Estimates, from a fitted model

Columns: ML-estimated Debye temperature θ_D [kelvin]; ML-estimated energy of formation [eV atom⁻¹]
LuCo: 276 -0.27
HfGeAu (P6₃mc): 273 -0.59
Au₀.₁₅Ni₀.₀₄₅Pd₀.₁₀₅Te₀.₇: 184 -0.14
Sr₀.₁₃Ca₀.₈₇PPt₃: 213 -0.88
Li₀.₂₈₅Ag₀.₀₁₅TaS₂: 254 -1.27
Y₃Ir₂: 207 -0.73
MgGaPd (F-43m): 284 -0.60
ErP₂Si₃: 434 -0.62
PdPt₂ (Pnma): 255 -0.02
YbAl₄Tl: 276 -0.25
Tl₂Ru₃ (P6₃/mmc): 222 0.29
Ba₂CaP₂: 224 -1.24
Nb1.38Ru0.62: 400 -0.24
LuAgS₂: 213 -1.49
Pb₀.₄Ge₀.₆Se₀.₃S₀.₇: 203 -0.44
LaIn₇Pt₂: 199 -0.57